ML-r2SCAN meta-GGA predicts that AgRbSeO3 (P-3m1, trigonal) has an effective hole mass of 4 m₀.
ML-r2SCAN+rVV10 gives CH5O3P (P21/c, monoclinic) an effective hole mass of 10 m₀.
ML-r2SCAN meta-GGA predicts that Al26Be4LiBP30 (I-4m2, tetragonal) has an effective hole mass of 0.9 m₀.
ML-r2SCAN+U+rVV10 predicts that TiRb3Br6 (Fmm2, orthorhombic) has an effective hole mass of 14 m₀.
ML-r2SCAN meta-GGA predicts that Al3Ba2Si3O12F (P63/m, hexagonal) has an effective hole mass of 5 m₀.
ML-r2SCAN+U predicts that As5W3S20 (P1, triclinic) has an effective hole mass of 6 m₀.
ML-r2SCAN+rVV10 gives SnC10N2H8Cl2 (Cmmm, orthorhombic) an effective hole mass of 1.9 m₀.
ML-r2SCAN+rVV10 gives AsF3 (P4/nmm) an effective hole mass of 1.2 m₀.
ML-r2SCAN+rVV10 predicts that Mg3PdO6H6Cl2 (P212121, orthorhombic) has an effective hole mass of 9 m₀.
ML-r2SCAN meta-GGA predicts that ordered Sr0.5Ca0.5CO3 (P21/m, monoclinic) has an effective hole mass of 2.9 m₀.
ML-r2SCAN+rVV10 predicts that CsRbTl2Cl8 (I-4) has an effective hole mass of 9 m₀.
ML-r2SCAN meta-GGA gives Li5CuSbAs2AuO11 (P-1, triclinic) an effective hole mass of 9 m₀.
ML-r2SCAN meta-GGA predicts that GaCoLa3S7 (P31c, trigonal) has an effective hole mass of 5 m₀.
ML-r2SCAN meta-GGA predicts that Ta4SmCsGe2O16 (C2/c, monoclinic) has an effective hole mass of 6 m₀.
ML-r2SCAN meta-GGA predicts that SrY2Sn5PN7 (Cmcm) has an effective hole mass of 0.8 m₀.
ML-r2SCAN+rVV10 predicts that O16H10HgP4Se4 (C2, monoclinic) has an effective hole mass of 7 m₀.
ML-r2SCAN+rVV10 gives YMgRbF6 (P-31c, trigonal) an effective hole mass of 21 m₀.
ML-r2SCAN meta-GGA predicts that ordered HgW0.5Mo0.5O4 (Pc, monoclinic) has an effective hole mass of 2.6 m₀.
ML-r2SCAN meta-GGA predicts that Pr4O8PCl (Pmn21, orthorhombic) has an effective hole mass of 6 m₀.
ML-r2SCAN meta-GGA predicts that Ag2ZnF6 (P42/mnm) has an effective hole mass of 5 m₀.
ML-r2SCAN+rVV10 predicts that CuNiP20 (P-1) has an effective hole mass of 2.2 m₀.
ML-r2SCAN+rVV10 predicts that ordered Cs1.5Na0.5Te (P-4m2, tetragonal) has an effective hole mass of 2.8 m₀.
ML-r2SCAN meta-GGA predicts that Sr8P5H (I-4) has an effective hole mass of 1.3 m₀.
ML-r2SCAN meta-GGA predicts that PdSiS (Pca21, orthorhombic) has an effective hole mass of 0.4 m₀.